# A fitted model's guesses for possibly hypothetical materials

Formula	Method	Remark	Result
Si0.72Al0.15Zr0.13O0.92N0.67 glass	ML-r2SCAN+rVV10	a learned potential made the glass	per-atom formation energy -2.20 eV per atom
amorphous Ge26In13Te33Se28	ML-r2SCAN+rVV10	a learned potential made the glass	density ρ 5.27 g/cc